{"compound": "KAuF6 (potassium gold fluoride)", "space_group": "R-3m, No. 166", "method": "ML-r2SCAN meta-GGA", "effective electron mass in the c direction [m_e]": 4}